At the ML-r²SCAN level, CsScH2As2O8 [P21/c, monoclinic] shows an effective mass of electrons of 0.57 mₑ.
According to ML-r²SCAN, Ba2SrPd3O6 [Cm, monoclinic] has an effective mass of electrons of 2.9 mₑ.
According to ML-r²SCAN, LaBiMg6O9 [P21/m] has an effective mass of electrons of 0.74 mₑ.
According to ML-r2SCAN+rVV10, without spin-orbit coupling, over all directions, RbNd2Al3ZnS7 [Cmcm, orthorhombic] has an effective mass of electrons of 0.77 mₑ.
According to ML-r2SCAN+rVV10, NaPu2Tl7Sn4Se16 [C2/m, monoclinic] has an effective mass of electrons of 3.5 mₑ.
At the ML-r2SCAN+rVV10 level, KNa4Li2TlBr8 [C222, orthorhombic] shows an effective mass of electrons of 1.03 mₑ.
According to ML-r²SCAN, TiGe2O6 [C2/c, monoclinic] has an effective mass of electrons of 4.2 mₑ.
According to ML-r²SCAN, NaBaCoH6 [F-43m, cubic] has an effective mass of electrons of 0.88 mₑ.
At the ML-r2SCAN+rVV10 level, C14H10ZnO6 [P2/c, monoclinic] shows an effective mass of electrons of 5.6 mₑ.
According to ML-HSE06 + SOC, BeZn2Te3 [P3m1, trigonal] has an effective mass of electrons of 0.36 mₑ.
At the ML-r2SCAN+rVV10 level, Ra2SiSe3S [P21/m, monoclinic] shows an effective mass of electrons of 0.74 mₑ.
At the ML-r²SCAN level, BaInSiH [P3m1, trigonal] shows an effective mass of electrons of 0.274 mₑ.